Estimates for ideal, clean interfaces

Crystal & Theory & Remark & Work of separation W$_{sep}$ [J/m2] \\
\hline
hexagonal Hf$_2$S(0001)/antifluorite Na$_2$O(111) & ML-predicted r2SCAN+rVV10 & this method failed a lab check: work of separation & 0.62 \\
cubic TiN(100)/orthorhombic YSi(001) & ML-predicted r2SCAN+rVV10 & - & 1.23 \\
cubic YPt$_3$(111)/orthorhombic SrZnO$_2$(001) & ML-predicted r2SCAN+rVV10 & this method failed a lab check: work of separation & 1.82 \\
B2 TbMg(111)/face-centered cubic Ni(100) & ML-predicted r2SCAN+rVV10 & - & 3.33 \\